Surrogate-model predictions

formula & system & method & remark & result \\
\hline
C & mobile interstitial As, q = -1, diamond-cubic & surrogate r2SCAN & - & hopping barrier for long-range diffusion 4.15 eV \\
m-ZrO2 & single Be atom replacing Zr in the first coordination shell of the Mn_i defect & ML-estimated HSE06 & shallow levels aren't counted & transition level above valence band (-1/-2) 4.28 eV \\